These calculated values have been blurred a little, so none is exact.

The approximate r²SCAN prediction for the lowest energy found relative to the nearest pair (charge 0, 4.61 Å apart) of the complex formed by nitrogen on the oxygen site and fluorine on the oxygen site in monoclinic hafnium(IV) oxide (#14) is about 0.3 eV.
For the indium–vacancy pair moving on the hafnium sublattice in hafnium(IV) oxide (#29, polar orthorhombic, q=-5) (remark: The guest and the vacancy have formal charges of one sign, so they may repel, and be kept together only by the definition; The r2SCAN search in 96 sites also met a path whose top is at only about 2.2 eV), we find the approximate r²SCAN upper bound on the migration barrier (in all three dimensions) to be 4.44 eV.
The approximate r²SCAN prediction for the free energy of segregation to grain boundaries of Ca-doped Al at 550 K is -1.23 eV.
In approximate r²SCAN, the lowest energy found relative to the nearest pair (charge -3, 4.2 Å apart) associated with the complex formed by scandium on the hafnium site and carbon on the oxygen site in hafnium zirconate (#7, ordered alloy) is -0.3 eV.
For a Σ13(134) grain boundary in Mo with O in hole 3 and O for its roomy atom and its tight atom taken out, the approximate r²SCAN segregation energy per defect is -1.67 eV.
Here the transition level above valence band (+4/+2) for S on O's site next to interstitial Cu in monoclinic HfO2 (P21/c) (remark: a level of S_O–Cu_i may be missing) is given by approximate PBE0 as 2.28 eV.
The value we adopt for the approximate PBE0 transition level above valence band (0/-1) of Mg on Si's site next to interstitial H in alpha-quartz SiO2 (P3221) is 2.42 eV.
The value we adopt for the approximate HSE shift of the band offsets (Si less Si0.75Ge0.25) of the Si/Si₀.₇₅Ge₀.₂₅(001) heterojunction with O incorporated interstitially at the interface (1.66×10¹⁴/cm²) (remark: the alloy is an ordered stand-in; a nearly equal site gives another shift) is about -0.07 eV.
Here the upper bound on the migration barrier (in all three dimensions) for the yttrium–vacancy pair moving on the hafnium sublattice in hafnium(IV) oxide (#29, polar orthorhombic, q=-5) (remark: The r2SCAN search in the smaller supercell gave a path whose top lies 0.7 eV above this path's highest saddle in that same cell; The guest and the vacancy have formal charges of one sign, so they may repel, and be kept together only by the definition) is given by approximate r²SCAN as 3.63 eV.
We consider the complex formed by gallium on a lattice site and bismuth on a lattice site in diamond cubic elemental silicon (#227), for which the approximate HSE binding energy (positive if they attract) (Fermi level at mid-gap) is 1.0 eV.
